Surrogate-model predictions

With ML-predicted DFT-HSE06, we obtain for an antimony substitutional on silicon adjacent to a vanadium interstitial defect in 4H-silicon carbide a pairing energy for Sb_Si⁺ + vanadiumᵢ⁺ ⇌ (Sb_Si–vanadiumᵢ)²⁺ (positive means attraction) of -0.25 eV.